Surrogate-model predictions

With ML-estimated r²SCAN+rVV10, we obtain for Pt$_2$Ge (10-11) on a PtIn$_2$ (110) substrate a W$_{sep}$ of 2.45 J/m².
With ML-estimated r²SCAN+rVV10, we obtain for the La (111)–B-terminated ScB$_2$ (11−21) (aluminium diboride structure) interface (remark: this method has passed no lab check, and failed one on pairs that react) a W$_{sep}$ of 3.59 J/m².